Output of a DFT surrogate for materials that may not exist.

| Crystal | Symmetry | Functional | Ionic contribution to the dielectric constant |
|---|---|---|---|
| Ca3Zn3AsP2F3 | C2 | ML-DFT (r2SCAN) | 10.9 |
| Mo2SSe3 | P3m1 | ML-r2SCAN and r2SCAN+rVV10 | 0.262 |
| Si2Te3S | Cm | ML-r2SCAN and r2SCAN+rVV10 | 1.26 |
| Ca2MnPuO6 | P21/c | ML-r2SCAN+U and HSE06 | 14.9 |
| Ba5Pa4Se15 | P-3m1 | ML-DFT (r2SCAN) | 19.1 |
| Na4Be3(PO4)3Br | P-43n | ML-DFT (r2SCAN) | 2.83 |
| C13H13F2IN2 | P-1 | ML-r2SCAN+rVV10 and HSE06 | 0.81 |
| Cu4TiSe4 | C2/m | ML-DFT (r2SCAN) | 1.98 |
| BaCa5Te6 | C2/m | ML-r2SCAN and r2SCAN+rVV10 | 5.8 |
| Ba2SnS4 | Pnma | ML-r2SCAN and r2SCAN+rVV10 | 9.4 |
| LaBiO3 | P21/c | ML-DFT (r2SCAN) | 19.4 |
| C2H12F6N2O6P2Pt2 | P-1 | ML-r2SCAN+rVV10 and HSE06 | 1.85 |
| dysprosium oxysulfide (Dy2O2S) | P-3m1 | ML-DFT (r2SCAN) | 8.2 |
| trigonal Fe3B7O13I boracite | - | ML-DFT (r2SCAN) | 4.8 |
| Ba4MgInGaP2O13 | Cmc21 | ML-DFT (r2SCAN) | 9.1 |
| BeB4S7 | P21/m | ML-r2SCAN and r2SCAN+rVV10 | 1.24 |
| CaFeP4O12 | C2/c | ML-r2SCAN+U and HSE06 | 3.40 |
| Cs3Rb3Sb2O8 | P213 | ML-DFT (r2SCAN) | 5.7 |
| C8H12FeBa2N12 | R-3 | ML-r2SCAN and r2SCAN+rVV10 | 2.92 |
| Sr3CaRhO6 | R-3c | ML-PBEsol+U | 9.4 |
| Cu4MoTe4 | I-42m | ML-DFT (r2SCAN) | 0.72 |
| Bi(BF4)3 | P63/m | ML-DFT (r2SCAN) | 6.1 |
| TlCuO2 | Cmcm | ML-DFT (r2SCAN) | 9.7 |
| Ce3FeAlS7 | P63 | ML-r2SCAN+U and HSE06 | 12.2 |